compound; space group; theory; spin splitting of the valence band [meV]
Ag₅Cl₂₁K₄Rb₆Te₁₄; No. 14; ML-r2SCAN + spin-orbit coupling; 0.00
C₆H₄N₂O₅; No. 19; ML-r2SCAN + spin-orbit coupling; 0.02
MgN₆Sr₄Ti₂; No. 70; ML-r2SCAN + spin-orbit coupling; 0.00
AcAgSn₂Te₄; No. 10; ML-r2SCAN + spin-orbit coupling; 0.00
As₂CsGaS₁₀U; No. 2; ML-r2SCAN + spin-orbit coupling; 0.00
S₃Sr₂Zn; No. 164; ML-r2SCAN + spin-orbit coupling; 0.00
BaYLiS3; P21/m; ML-r2SCAN + spin-orbit coupling; 0.00
CaRb₂SnTe₄; No. 121; ML-r2SCAN + spin-orbit coupling; 2.08
Cs₂GaPoRb₂Se₈; No. 12; ML-r2SCAN + spin-orbit coupling; 0.00
KCdBr2F; P21/m; ML-r2SCAN + spin-orbit coupling; 0.00
F₄H₉NSe₁₇; No. 2; ML-r2SCAN + spin-orbit coupling; 0.00
AuLuO₂; No. 194; ML-r2SCAN + spin-orbit coupling; 0.00
Ag₄O₅Se; No. 15; ML-r2SCAN + spin-orbit coupling; 0.00
La7V3W4O30; P-1; ML-r2SCAN + spin-orbit coupling; 0.00
niobyl phosphate; No. 33; ML-r2SCAN + spin-orbit coupling; 0.00
MnPb₂S₃; No. 71; ML-r2SCAN + spin-orbit coupling; 0.00